Crystal, Symmetry, System, Theory, Lattice thermal conductivity (c) [W/(m K)]
SrCaOTe, Pnma, at 300 K, ML-r²SCAN+rVV10, 2.49
monoclinic SbCuS2, P2_1/c, temp. 300 K, ML-DFT-r2SCAN, 1.62